Formula; Symmetry; System; Functional; Ead of N using RPBE [eV]
Hf6Ni9Al5; I4/mcm, No. 140; (001) surface; ML-RPBE; -2.08